Estimates, from a fitted model

For each compound: ML-estimated T_m [K]; ML-estimated average atomic volume [Å³]; ML-estimated Debye temperature [K]; ML-estimated formation enthalpy [eV/atom]; ML-estimated total thermal conductivity [W/(m K)]
Tl3PO3, 735 19.82 150 -1.41 0.90
Yb2Ni3Br12, 818 27.9 140 -1.24 1.13
Na3P7, 754 23.0 290 -0.36 2.01
Ca(GaGe)2, 1027 21.5 320 -0.39 4.56
Ta2Cu, 1946 15.99 300 0.02 24.9
calcium disulphide, 1404 21.5 380 -1.64 3.46
ScNb3F18, 524 14.88 270 -3.36 1.36
Tl9SbSe6, 720 29.4 110 -0.34 0.312
Ba2AlInSe5, 1346 29.5 200 -1.58 0.66
AsPb, 823 25.8 170 -0.11 21.7
Ga2Ir3S2, 1495 16.10 280 -0.55 5.2
Y2InAgSe5, 1395 25.6 210 -1.36 0.94
MgSnAs2, 1051 27.1 270 -0.37 5.6
Sm2Al2GeO8, 1893 12.16 520 -3.33 2.38
Ga4MnSe7, 1247 24.9 230 -0.78 1.82
GeGa2CdSe6, 1097 25.5 220 -0.64 1.10
B18H10Se2, 762 10.37 430 -0.17 7.1
ScP2, 1580 16.97 520 -1.05 10.8
Ce3Cl6N2, 1196 23.5 240 -2.42 1.63
Zr2Cu7, 1303 13.91 320 -0.16 26.2
GeAg, 695 18.53 230 0.09 29.5
ScNb2, 1893 19.84 230 -0.03 17.4
Ag2Pt3S4 (Fmmm, orthorhombic), 1256 18.75 190 -0.28 2.33
LiK2Sb, 958 34.3 200 -0.56 1.60